Machine-learning estimates, not calculations

With ML-r2SCAN+rVV10, we obtain for Fd-3m ScNi2(111) on I4/mmm NbPd3(112) a work of separation (WoS) of 4.22 J m-2. Calculations on the RuO2(100)/IrO2(100) interface with ML-r2SCAN+rVV10 yield a work of separation (WoS) of 4.9 J m-2.